Surrogate-model predictions

When the Ta–Mo complex (Ta(Hf)–Mo(Hf)) in m-HfO2 is calculated with estimated HSE06 hybrid DFT (remark: shallow levels aren't counted), the (2+/+) charge transition level above the VBM is 3.03 eV.